Predictions of a model fitted to DFT for real and hypothetical materials (not calculations)

Task: estimate the ML-r2SCAN meta-GGA result for monoclinic InBi12AsF42 in P2_1/m.
Answer: minimal lattice thermal conductivity (k_min) 0.718 W/m·K

Task: estimate the ML-r²SCAN+U result for monoclinic Ac2LaMoO6 in P2_1/c.
Answer: largest sphere-integrated spin magnetic moment 1.81 μ_B

Task: estimate the ML-r2SCAN meta-GGA result for tetragonal ordered Hf2Mg0.5Zn0.5 in P4/mmm.
Answer: Young's modulus (Y) 126 GPa

Q: What does ML-r2SCAN meta-GGA give for Sr2Au3Sn6 in P-62m?
A: The cohesive energy including spin-orbit coupling is 3.40 eV atom⁻¹.

Q: What does ML-r2SCAN meta-GGA give for BiSb3O6 in Pnma?
A: The energy of formation including the spin-orbit interaction is -1.30 eV atom⁻¹.

Task: estimate the ML-r²SCAN+rVV10 shifted to the HSE06 gap result for monoclinic InNpCl4 in C2/c.
Answer: Abbe value 24.3

Q: What does ML-r2SCAN meta-GGA give for SrGaF6 in Fm-3m?
A: The energy of cohesion is 4.19 eV atom⁻¹.

Task: estimate the ML-r²SCAN+U+rVV10 result for Mn(SeH)Cl in P21.
Answer: largest sphere-integrated spin magnetic moment 4.35 μ_B

Q: What does ML-r2SCAN meta-GGA give for cubic Ce6Ni23As in Fm-3m?
A: The degree of transport spin polarisation is 4 %.

Q: What does ML-r²SCAN+rVV10 give for a-C69H31 (1.914 g/cm3) (remark: a learned potential made the glass)?
A: The average bond distance is 1.451 Å.

Task: estimate the ML-r2SCAN meta-GGA result for tetragonal Sr5Mn2Zn in I4/mcm.
Answer: energy of cohesion 2.10 eV atom⁻¹

Q: What does ML-r2SCAN meta-GGA give for the (010) facet of monoclinic InAl2As3 in Cc?
A: The estimated surface gap is 1.39 eV.